Surrogate-model predictions

Task: estimate the surrogate r2SCAN result for Ti(i)^+3 in InGaAs2 (ordered zinc-blende).
Answer: migration barrier 1.22 eV

Task: estimate the ML-HSE06 result for Al on Zr moving with a neighbouring V_Zr [-5] in tetragonal ZrO2.
Answer: migration barrier 2.89 eV

Q: What does ML-predicted r2SCAN give for As migration by the vacancy mechanism in SiC (P63mc) (4H, on C's site, paired with a vacancy of C, charge +1)?
A: The rate-limiting migration barrier is 4.22 eV.

Task: estimate the ML-predicted r2SCAN result for Si interstitial [+4] in LiTaO3 (R3c) (rhombohedral).
Answer: kinetic barrier to long-range diffusion 2.73 eV

Task: estimate the ML-estimated r2SCAN result for interstitially diffusing Ti, q = +2 in C (Fd-3m) (diamond-cubic).
Answer: migration barrier 1.89 eV

Q: What does ML-predicted r2SCAN give for Au interstitial with charge +3 in rhombohedral YOF?
A: The rate-limiting migration barrier is 2.06 eV.

Task: estimate the surrogate r2SCAN result for interstitially diffusing Y with charge +3 in wurtzite BeO.
Answer: kinetic barrier to long-range diffusion 2.06 eV

Q: What does ML-predicted HSE06 give for Co atom at an interstitial site in the 0 charge state in zinc-blende GaSb?
A: The rate-limiting migration barrier is 0.28 eV.

Q: What does ML-predicted r2SCAN give for copper migration by the interstitial mechanism in Ge (Fd-3m) (diamond-cubic, charge 0)?
A: The migration barrier is 0.11 eV.

Q: What does estimated r2SCAN give for Sn on interstitial sites in charge state 0 in fluorite CaF2?
A: The migration barrier is 0.79 eV.

Q: What does surrogate HSE06 give for Nb(Mg) diffusing via V(Mg) in charge state -2 in rock-salt MgO?
A: The kinetic barrier to long-range diffusion is 2.63 eV.

Task: estimate the estimated r2SCAN result for C_Si–V_Si pair in C54 TiSi2.
Answer: migration barrier 1.4 eV

Task: estimate the ML-r2SCAN result for the interstitial Mn atom, q = +3 in Si3N4 (β-phase).
Answer: rate-limiting migration barrier 0.43 eV

Q: What does estimated r2SCAN give for migration of interstitial Ga in AlAs (F-43m) (zinc-blende, charge +1)?
A: The activation energy for migration is 1.22 eV.

Q: What does ML-estimated r2SCAN give for Hf atom at an interstitial site with charge +4 in Y2O3 (Ia-3) (bixbyite)?
A: The diffusion barrier is 2.11 eV.

Q: What does ML-predicted HSE06 give for Nb_i(+3) in LaAlO3 (R-3c) (rhombohedral)?
A: The migration barrier is 2.16 eV.

Task: estimate the ML-predicted r2SCAN result for the interstitial Cu atom with charge -1 in α-quartz SiO2.
Answer: migration barrier 0.21 eV

Task: estimate the ML-estimated HSE06 result for diffusing As interstitials carrying total charge +1 in zinc-blende ZnSe.
Answer: kinetic barrier to long-range diffusion 0.65 eV

Q: What does ML-HSE06 give for the 0 state of the interstitial Pd atom in zinc-blende ZnS?
A: The rate-limiting migration barrier is 0.59 eV.

Q: What does surrogate r2SCAN give for interstitial Au atoms [+3] in Ga2O3 (β-phase)?
A: The energy barrier for diffusion (excluding formation) is 1.05 eV.

Task: estimate the estimated r2SCAN result for the +1 state of interstitially diffusing Al in crystalline InGaZnO4, with Ga and Zn ordered in rows.
Answer: migration enthalpy 1.16 eV

Q: What does ML-predicted r2SCAN give for migration of interstitial chlorine in WS2 (P63/mmc) (bulk 2H, charge -1)?
A: The rate-limiting migration barrier is 0.99 eV.

Task: estimate the surrogate HSE06 result for P_Al–V_Al pair in charge state -1 in Al2O3 (C2/m) (θ-phase).
Answer: hopping barrier for long-range diffusion 3.51 eV

Task: estimate the estimated r2SCAN result for the -2 state of the Si_Zn-V_Zn pair in ZnTe (F-43m) (zinc-blende).
Answer: hopping barrier for long-range diffusion 1.61 eV